Estimates, from a fitted model

The ML-estimated lattice constant of CoFeZnSi (F-43m) is 5.58 Å at ambient temperature.
The material of interest, Sr5Gd8Mg4O21 (space group I4/m), has an ML-estimated lattice parameter a of 8.42 Å.
The material of interest, B2.111Si2.111C [R-3m], has an ML-estimated lattice constant a of 3.756 Å.